# Learned estimates of DFT results

Calculations on an oxygen substitutional on bismuth in tetragonal BaMgBiF in P4/nmm with ML-HSE06 (remark: further charges may be stable) yield a (+1/0) CTL above the VBM of 1.4 eV.